# Machine-learning estimates

formula & theory & remark & threshold shift [V] \\
\hline
amorphous SiO2/HfO2 with a mixed-oxide dipole layer (50% La, 50% Sr, 10.9×10¹⁴ cations/cm²) & ML-r2SCAN meta-GGA & a learned potential made the glass; this method failed a lab check; the HfO2 is largely crystalline & -0.957 \\
amorphous SiO2/HfO2 with an oxide layer of 50% Ba and 50% W & ML-r2SCAN meta-GGA & a learned potential made the glass; this method failed a lab check; the HfO2 is largely crystalline & -0.815 \\
a-SiO2/a-HfO2 heterostructure with a ternary oxide interlayer of 75 cation% Li and 25 cation% Ca & ML-r2SCAN meta-GGA & a learned potential made the glass; this method failed a lab check; the HfO2 is largely crystalline & -0.852 \\
amorphous SiO2/HfO2 with an oxide layer of 50% Lu and 50% Pr & ML-r2SCAN meta-GGA & a learned potential made the glass; this method failed a lab check; the HfO2 is largely crystalline & -0.432 \\